Surrogate-model predictions for known or invented materials (not calculations):

## Zn2SbMg2 [I4/mmm], (101)-oriented surface
ML-DFT-r2SCAN results
work function: 3.93 eV